# Machine-learning estimates for real and hypothetical materials

When Sc₂Ag₉Au₃ (Immm) is calculated with ML-DFT (r2SCAN), the heat capacity per unit mass at constant volume and 298 K is 0.21 J/g·K.